Rough figures, taken from calculations and perturbed at random

Crystal; Space group; System; Functional; Remark; Result
wurtzite AlN; P63mc; extra, interstitial N atom; approximate HSE06; -; energy of the 0/-1 transition below the conduction band bottom 2.97 eV
monoclinic HfO2; P21/c; complex of Y replacing a Hf atom and a Cu_i interstitial; approximate HSE06; -; (+1/0) level measured from the valence band maximum 3.13 eV
4H-SiC; -; Ti-on-Si substitution and one Cl atom in place of a host C atom side by side; approximate HSE06; -; transition level above valence band (+2/+1) 1.54 eV
silicon; -; Bi_Si-P_Si pair; approximate HSE06; -; +2/+1 charge-state transition energy above the VBM 0.23 eV
rhombohedral LiTaO3; -; interstitial Hf atom, q = +4; approximate HSE06; -; migration barrier (within the (0 0 1) plane) 4.44 eV
SiO2; P3221; H(i)^-1, α-quartz; approximate r2SCAN; -; hopping barrier for long-range diffusion (along [0 0 1]) 0.52 eV
monoclinic ZrO2; -; one Ta atom in place of a host Zr atom directly beside substitutional C on the O site; approximate HSE06; "the host may rearrange around C_O–Ta_Zr(+7); C_O–Ta_Zr(+7) may not be converged; C_O(+6) may not be converged"; association energy for C_O(+6) + Ta_Zr(+1) → C_O–Ta_Zr(+7) -1.1 eV
bixbyite In2O3; Ia-3; Mg on In's site next to a vacancy of In; approximate HSE06; the host may rearrange around v_In(+1); fixed-charge binding energy for Mg_In(-1) + v_In(+1) → Mg_In–v_In(0) 1.06 eV
β-Ga2O3; -; In_Ga-Li_Ga complex; approximate HSE06; -; transition level for 0/-1 relative to the VBM 1.33 eV
Al2O3; -; In(i)^+1, corundum; approximate HSE06; -; migration barrier (along [0 0 1]) 1.44 eV
hexagonal GaN; -; vacancy left by a missing Ga atom adjacent to Al occupying one Ga site; approximate HSE06; -; energy released by the reaction Al_Ga(0) + v_Ga(+1) → Al_Ga–v_Ga(+1) 0.22 eV
zinc-blende ZnTe; -; vacancy-assisted Be on Zn sites (with V_Zn) in charge state -2; approximate HSE06; -; hopping barrier for long-range diffusion (in all three dimensions) 1.9 eV
HfZrO4; Pc; La on Hf's site, an ordered alloy; approximate HSE06; "the host may rearrange around La_Hf(+1); the host may rearrange around La_Hf(+2)"; +2/+1 thermodynamic level below the CBM 5.34 eV
zinc-blende BN; -; Mg_B substitution paired with substitutional Si on the B sublattice; approximate HSE06; -; energy gain upon Mg_B(-1) + Si_B(+1) → Mg_B–Si_B(0) 1.04 eV
hexagonal La2O3; -; complex of a Ge_La substitution and interstitial H; approximate HSE06; the host may rearrange around Ge_La–H_i(0); binding energy of the neutral pair 3.33 eV
wurtzite BeO; -; S_i carrying total charge -2; approximate r2SCAN; -; kinetic barrier to long-range diffusion (in all three dimensions) 4.45 eV